Learned estimates of DFT results for materials that may not exist:

- triclinic GaTi4C2Sb (space group No. 1), (100) surface: an ML model of the study of adsorption in HSE06 (starting from r²SCAN's structures) hybrid-DFT (HSE06) adsorption energy for *S -2.51 eV
- tetragonal Mo2B(001)/trigonal Se(10-10) interface: ML-r²SCAN+rVV10 (remark: this method failed a lab check) W_sep 4.10 J m⁻²
- double perovskite UZnSr2O6: ML-DFT-r2SCAN hole effective mass mh* 1.82 m_e
- hexagonal Ga5FeSr3 (space group No. 189): ML-DFT-r2SCAN ωp 2.49 eV